Estimates for ideal, clean interfaces

Fd-3m SrPd2(111) on Fd-3m HfMo2(111); estimated r²SCAN+rVV10; work of separation per unit area: 3.94 J/m²
Pm-3m PrMg(100) on Fm-3m Ag(111); estimated r²SCAN+rVV10; work of separation per unit area: 1.85 J/m²
cubic MgPd(110) on top of monoclinic Ga₄GeO₈(201̄); estimated r²SCAN+rVV10 (remark: this method failed a lab check: work of separation); work of separation per unit area: 0.95 J/m²
hexagonal Re(101̄0) on top of orthorhombic Ir₃Si₄(100); estimated r²SCAN+rVV10; work of separation per unit area: 4.12 J/m²